Properties predicted by machine learning for possibly hypothetical materials (not calculations)

Calculations on yttrium orthoborate (YBO₃) [R3̄c] with ML-r2SCAN, quasi-harmonic to first order yield a mean linear thermal expansion coefficient at 300 K from r2SCAN of 2.6 ×10⁻⁶ K⁻¹. With ML-r2SCAN+rVV10, we obtain for the (110) surface of LiCoV₂ intermetallic [Fm3̄m] a WF of 3.98 eV.